These calculated values have been blurred a little, so none is exact.

Here the valence band offset ΔE_v (positive if lower in La₀.₅Y₀.₅Sc₀.₅In₀.₅O₃) for LaScO3/La0.5Y0.5Sc0.5In0.5O3 on KTaO3(001) is given by approximate dielectric-dependent hybrid with spin–orbit coupling as -0.21 eV.
Method: approximate dielectric-dependent hybrid with spin–orbit coupling; property: valence band offset ΔE_v (positive if lower in β-AlIn₀.₅Ga₀.₅O₃); structure: the junction between β-Al₀.₇₅In₀.₅Ga₀.₇₅O₃ and β-AlIn₀.₅Ga₀.₅O₃ on a (001) β-Ga₂O₃ substrate (remark: this method failed a lab check: barrier for holes); value: about 0.19 eV.
For a system consisting of the junction between GaAs and InGaP (In fraction 0.375) on a (110) GaAs substrate, the approximate HSE06 with spin–orbit coupling valence band offset ΔE_v (positive if lower in In₀.₃₇₅Ga₀.₆₂₅P) is about 0.4 eV.
Entry for the junction between GaAsSb (Sb fraction 0.375) and GaAs on a (001) GaAs substrate: approximate HSE06 with spin–orbit coupling valence band offset ΔE_v (positive if lower in GaAs) = about 0.34 eV.
When the junction between InAs and InAlAs (In fraction 0.0625) on a (001) InP substrate is treated with approximate HSE06 with spin–orbit coupling, the valence band offset ΔE_v (positive if lower in In₀.₀₆₂₅Al₀.₉₃₇₅As) is about 0.4 eV.
In the case of GaAs/In0.3125Al0.6875As0.375P0.625 on GaAs(110), the valence band offset ΔE_v (positive if lower in In₀.₃₁₂₅Al₀.₆₈₇₅As₀.₃₇₅P₀.₆₂₅) from approximate HSE06 with spin–orbit coupling is 0.51 eV.
The approximate HSE06 with spin–orbit coupling result for the valence band offset ΔE_v (positive if lower in AlSb) of the junction between InGaSb (In fraction 0.3125) and AlSb on a (001) InAs substrate is 0.72 eV.
As for the junction between InAs and Al₀.₈₁₂₅Ga₀.₁₈₇₅As₀.₀₆₂₅Sb₀.₉₃₇₅ on a (110) GaSb substrate, the valence band offset ΔE_v (positive if lower in Al₀.₈₁₂₅Ga₀.₁₈₇₅As₀.₀₆₂₅Sb₀.₉₃₇₅) with approximate HSE06 with spin–orbit coupling comes out at about -0.3 eV.
If you need the valence band offset ΔE_v (positive if lower in In₀.₅₆₂₅Al₀.₄₃₇₅As) for the junction between In₀.₈₇₅Ga₀.₁₂₅As₀.₃₇₅P₀.₆₂₅ and InAlAs (In fraction 0.5625) on a (001) InP substrate, approximate HSE06 with spin–orbit coupling gives about 0.0 eV.
Approximate HSE06 with spin–orbit coupling predicts the valence band offset ΔE_v (positive if lower in In₀.₀₆₂₅Ga₀.₉₃₇₅Sb) for the junction between In₀.₅Ga₀.₅As₀.₅₆₂₅Sb₀.₄₃₇₅ and InGaSb (In fraction 0.0625) on a (001) GaSb substrate to be 0.06 eV.
Next is the junction between AlAs₀.₄₃₇₅P₀.₀₆₂₅Sb₀.₅ and CdSTe (Te fraction 0.0625) on a (110) InP substrate, where approximate HSE06 with spin–orbit coupling puts the valence band offset ΔE_v (positive if lower in CdS₀.₉₃₇₅Te₀.₀₆₂₅) at 1.28 eV.
